{"formula": "Ge₃Se₂Te", "sg": "P3m1, trigonal", "xc": "ML-r2SCAN+rVV10 and r2SCAN", "largest shear d [pC/N]": 196}
{"formula": "F₆FeHgZn", "sg": "C2, monoclinic", "xc": "ML-r2SCAN+U and HSE06", "largest shear d [pC/N]": 14.2}
{"formula": "O₆PSr₃", "sg": "P1, triclinic", "xc": "ML-r2SCAN and HSE06", "largest shear d [pC/N]": 12.8}
{"formula": "Al₃CuTe₅", "sg": "P1, triclinic", "xc": "ML-r2SCAN+U and HSE06", "largest shear d [pC/N]": 2.47}
{"formula": "Ag₂GeMgS₄", "sg": "Pmn2₁, orthorhombic", "xc": "ML-r2SCAN meta-GGA", "largest shear d [pC/N]": 14.1}
{"formula": "Nb3Al(PO4)6", "sg": "R3", "xc": "ML-r2SCAN meta-GGA", "largest shear d [pC/N]": 2.48}
{"formula": "CaO₃Pt", "sg": "R3c, rhombohedral", "xc": "ML-r2SCAN meta-GGA", "largest shear d [pC/N]": 13.7}
{"formula": "O₉Si₃SrTi", "sg": "P6̄c2, hexagonal", "xc": "ML-r2SCAN meta-GGA", "largest shear d [pC/N]": 0.87}
{"formula": "GaInO₂Te₂Zn", "sg": "C2, monoclinic", "xc": "ML-r2SCAN+rVV10 and r2SCAN", "largest shear d [pC/N]": 13.8}
{"formula": "LaAgZnAs2", "sg": "P3m1", "xc": "ML-r2SCAN+rVV10 and r2SCAN", "largest shear d [pC/N]": 21.5}
{"formula": "As₅La₃O₁₂", "sg": "I4̄3m, cubic", "xc": "ML-r2SCAN meta-GGA", "largest shear d [pC/N]": 6.5}
{"formula": "Al₁₄Cl₂Li₁₀O₂₅", "sg": "F23, cubic", "xc": "ML-r2SCAN meta-GGA", "largest shear d [pC/N]": 0.95}
{"formula": "Bi₅Gd₃O₁₂", "sg": "I4̄3m, cubic", "xc": "ML-r2SCAN meta-GGA", "largest shear d [pC/N]": 5.4}
{"formula": "K₃ORuS₁₀U₃", "sg": "P2₁3, cubic", "xc": "ML-r2SCAN meta-GGA", "largest shear d [pC/N]": 13.2}
{"formula": "Mg₃Rh₂S₇", "sg": "Cmc2₁, orthorhombic", "xc": "ML-r2SCAN+U and HSE06", "largest shear d [pC/N]": 13.3}
{"formula": "Ag₂BaGeS₄", "sg": "I222, orthorhombic", "xc": "ML-r2SCAN meta-GGA", "largest shear d [pC/N]": 5.2}
{"formula": "CaF₄Zn", "sg": "Pnc2, orthorhombic", "xc": "ML-r2SCAN meta-GGA", "largest shear d [pC/N]": 10.6}
{"formula": "Ge₄RuS₂Se₄", "sg": "P2₁3, cubic", "xc": "ML-r2SCAN meta-GGA", "largest shear d [pC/N]": 3.05}
{"formula": "HgMg₄S₅", "sg": "P3m1, trigonal", "xc": "ML-r2SCAN meta-GGA", "largest shear d [pC/N]": 17.0}
{"formula": "NpO₆TlV", "sg": "C2, monoclinic", "xc": "ML-r2SCAN meta-GGA", "largest shear d [pC/N]": 25.8}
{"formula": "Cu3VK4", "sg": "P-43m", "xc": "ML-r2SCAN meta-GGA", "largest shear d [pC/N]": 11.9}
{"formula": "BiNaPbSe₃", "sg": "Imm2, orthorhombic", "xc": "ML-r2SCAN+rVV10 and r2SCAN", "largest shear d [pC/N]": 45}
{"formula": "As₁₅Ge₆Mg₁₀P₅Si₄", "sg": "C2, monoclinic", "xc": "ML-r2SCAN meta-GGA", "largest shear d [pC/N]": 3.00}
{"formula": "Cd₂OSe", "sg": "I4̄2d, tetragonal", "xc": "ML-r2SCAN meta-GGA", "largest shear d [pC/N]": 20.6}